According to ML-DFT-HSE06, the SrNpTiO6(3-1-21) surface [P-31c] (from the bulk band edges) has an ionisation energy of 7.5 eV.

According to ML-DFT-r2SCAN, SrRh6As4 [P-6m2] has a room-temperature resistivity of 56 micro-ohm cm.